# Surrogate-model predictions for materials that may not exist

Calculations on KLaTe4 (P4/nbm, No. 125) with ML-r²SCAN yield an electron effective mass m* of 0.59 m_0.
With ML-r2SCAN+rVV10, we obtain for NaInPaCl6 (P-31c, No. 163) an electron effective mass m* of 33 m_0.
Calculations on YGaO3 (R-3c, No. 167) with ML-r²SCAN yield an electron effective mass m* of 0.42 m_0.
Calculations on C9H20Br4ClN (I-4, No. 82) with ML-r2SCAN+rVV10 yield an electron effective mass m* of 1.47 m_0.
Calculations on C10H10F2Ba6O6 (P21/c, No. 14) with ML-r2SCAN+rVV10 yield an electron effective mass m* of 2.9 m_0.
Calculations on K2BaPt2(CN)8 (P4/mmm) with ML-r²SCAN yield an electron effective mass m* of 0.55 m_0.
Calculations on magnesium titanate (MgTiO3) (R-3, No. 148) with ML-r2SCAN+rVV10 yield an electron effective mass m* of 5.5 m_0.
With ML-r2SCAN+U, we obtain for SrCeO2Br (Cmcm) an electron effective mass m* of 0.81 m_0.
Calculations on NaBaBi (P-62m, No. 189) with ML-r2SCAN+rVV10 yield an electron effective mass m* of 0.128 m_0.
Calculations on Tl3Ge2Cl7 (I4/mmm) with ML-r2SCAN+rVV10 yield an electron effective mass m* of 0.28 m_0.
Calculations on ordered Zn0.5Mg0.5Se (P3m1, No. 156) with ML-r²SCAN yield an electron effective mass m* of 0.168 m_0.
With ML-r2SCAN+rVV10, we obtain for Cs6GaSb3 (P21/m, No. 11) an electron effective mass m* of 0.53 m_0.